Surrogate-model predictions

{"formula": "cubic BN", "case": "Al replacing a B atom next to an In_B substitution", "xc": "surrogate HSE06", "binding energy in the neutral charge state [eV]": -0.36}